Properties predicted by machine learning.

With ML-r²SCAN, we obtain for a film of crystalline AlCo on amorphous SiO2 (remark: a learned potential made the glass; this method failed a lab check) an EWF of 4.1 eV.
Calculations on La6MnPb2Se14 (space group P3) with ML-r²SCAN yield a valence-band hole effective mass of 2.1 m₀.
With ML-r²SCAN+rVV10, we obtain for Ti2(CN2)N2 (space group Immm) a valence-band hole effective mass of 0.8 m₀.
With ML-r²SCAN, we obtain for Ti12Ir3As (space group P2/c) a formation energy per atom of -0.6 eV atom⁻¹.
Calculations on a (001) slab of Ba2BeSb2 (space group I-42d) with ML-r²SCAN+rVV10 yield a surface energy per unit area of 0.6 J m-2.
With ML-HSE, we obtain for a (010) slab of neodymium ultraphosphate (space group P2_1/c) (from the bulk band edges) (remark: 4f levels left out) a valence band maximum below the vacuum level of 10.6 eV.
Calculations on Zr2Co2Ga (space group Cmmm) with ML-r²SCAN yield a predicted band-gap energy of 0.0 eV.
Calculations on TiCo6Pt2N2 (space group I4/mmm) with ML-LDA yield a predicted band-gap energy of 0.0 eV.
With ML-r²SCAN+rVV10, we obtain for the monoclinic MoO2(100)/LaSF(001) interface, fit 2 (remark: this method failed a lab check) an ideal work of separation of 1.0 J m-2.
Calculations on plumbous fluoride (space group Pnma) with ML-r²SCAN yield a CBM effective mass of 0.9 m₀.
Calculations on Ta in Ni at 750 K with ML-r²SCAN yield a Gibbs free energy of grain boundary segregation of -0.5 eV.
Calculations on non-crystalline Zr53N47 with ML-r²SCAN (remark: a learned potential made the glass; the modulus is about 15% above a fully relaxed glass's) yield a Young modulus of 184 GPa.
Calculations on the amorphous SiO2/HfO2 interface modified by an oxide layer of 75 at.% Ba and 25 at.% P on a cation basis with ML-r²SCAN (remark: a learned potential made the glass; this method failed a lab check; the HfO2 is largely crystalline) yield a Vt shift of -1.18 V.
With an ML model of a dielectric-dependent hybrid with spin–orbit coupling, we obtain for the β-Al0.75In0.5Ga0.75O3/β-Al0.25In0.25Ga1.5O3 interface on a (010) β-AlIn0.25Ga0.75O3 substrate (remark: this method failed a lab check) a conduction-band edge of the second layer above that of the first layer of 0.1 eV.
Calculations on Al as a dilute alloying solute in columbium (space group P6_3/mmc) with ML-r²SCAN yield a ΔH_sol (elemental solute reference) of -0.9 eV.
With ML-HSE06+D3, we obtain for Sr2SeI2 (space group R-3m) a formation energy per atom of -2.1 eV atom⁻¹.
Calculations on potassium lutetium sulfide (space group R-3m) with ML-r²SCAN yield a bulk modulus B0 of 49 GPa.
Calculations on double perovskite barium erbium niobate with ML-r²SCAN yield a valence-band hole effective mass of 2.2 m₀.
Calculations on the (101) surface of HfPbBi (space group Fddd) with ML-RPBE yield an energy of adsorption of CH3 (GGA-RPBE) of 0.5 eV.
With ML-r²SCAN with HSE06 band edges, we obtain for the Y2Au/AlGaAs2(001) contact (remark: this method failed a lab check) an Ec − EF at the interface of 0.4 eV.
With ML-r²SCAN+rVV10, we obtain for Re(0001)/B-terminated MgB2(0001) (remark: this method failed a lab check) an ideal work of separation of 5.8 J m-2.
Calculations on the Zn_i defect in zinc monosulfide (space group F-43m) with ML-HSE (remark: further charges may be stable) yield a (+1/0) thermodynamic transition level above the valence band edge of 2.6 eV.
Calculations on the HfC/CdS(000-1) contact with ML-r²SCAN yield a specific interfacial energy of -0.4 J m-2.
Calculations on Yb9Co4Ga2P (space group P4/mmm) with ML-r²SCAN yield a modulus of rigidity (G) of 34 GPa.